# Surrogate-model predictions for known or invented materials

ML-r²SCAN with HSE06 band edges predicts that a silver-on-yttrium antisite defect in AgYS2 (P2_12_12_1, no. 19) (under the most favorable growth conditions for the defect) (remark: further charges may be stable) has a formation energy for E_F in the middle of the band gap of 0.03 eV.

ML-r²SCAN+rVV10 with HSE06 band edges predicts that N on P's site in GeP2 (Pbam) (in the growth that favours it most) (remark: further charges may be stable) has a formation energy for E_F in the middle of the band gap of 1.43 eV.